{"formula": "AgF₄H₂Rb", "sg": "I222, orthorhombic", "xc": "ML-r2SCAN meta-GGA", "hole effective mass m_p* [mₑ]": 13.8}
{"formula": "thallium rubidium molybdenum oxide (Tl₃RbMo₂O₈)", "sg": "P-3m1, trigonal", "xc": "ML-r2SCAN meta-GGA", "hole effective mass m_p* [mₑ]": 1.95}
{"formula": "thallium cadmium molybdenum fluoride (TlCdMoF₇)", "sg": "Cmcm, orthorhombic", "xc": "ML-r2SCAN+U+rVV10", "hole effective mass m_p* [mₑ]": 10.2}
{"formula": "Na3AgSe2", "sg": "Ibam", "xc": "ML-r2SCAN meta-GGA", "hole effective mass m_p* [mₑ]": 1.23}